Approximate values from a learned model for materials that may not exist (not first-principles results):

a-AlBO3/GaP interface
functional: ML-r2SCAN with hybrid band edges
remark: a learned potential made the glass; this method failed a lab check
ΔEc (barrier for electrons): 2.84 eV

Mg2Fe2ZrTi(PO4)6 (R3)
functional: ML-r2SCAN+U
remark: without LO-TO splitting
highest-frequency Γ mode without LO–TO splitting: 1225 cm-1

Mo-Be compound MoBe (Cmcm)
functional: ML-DFT-r2SCAN
Drude plasma frequency: 2.98 eV

barium strontium tin chloride BaSr7Sn4Cl12 (P4/nbm)
functional: ML-r2SCAN+rVV10
modulus of elasticity in shear: 16.9 GPa

glassy silicon strontium oxynitride (Si0.58Sr0.42O0.962N0.412)
functional: an ML model of a learned potential
density (d): 3.55 g cm⁻³

BeZnSi2N4 (I-4)
functional: ML-DFT-r2SCAN
isotope-pure κph at room temperature, averaged over directions (BTE, r2SCAN): 59 W m⁻¹ K⁻¹

Cs2Pu2O7 (C2/m), neutral Pu vacancy, Pu-rich
functional: ML-DFT-r2SCAN
E_f: 11.94 eV

sodium lithium lead bromide NaLiPbBr4 (P21/c)
functional: ML-r2SCAN+rVV10
electron effective mass: 0.82 m₀

Pd-Cu-Ca compound Pd3Cu3Ca2 (P-4m2), (112) facet
functional: ML-DFT-r2SCAN
surface energy: 1.09 J m-2

potassium silver tin telluride K2Ag2SnTe4 (Fddd), neutral point defect V_Ag, silver-rich environment
functional: ML-DFT-r2SCAN
E_f: 0.63 eV

amorphous Sn84In16 oxide
functional: ML-r2SCAN+rVV10
remark: a learned potential made the glass
energy of formation ΔEf: -1.74 eV/atom

amorphous Si66W16N12O6 at 2.283 g/cm³
functional: ML-r2SCAN+rVV10
remark: a learned potential made the glass
elastic modulus (E): 130 GPa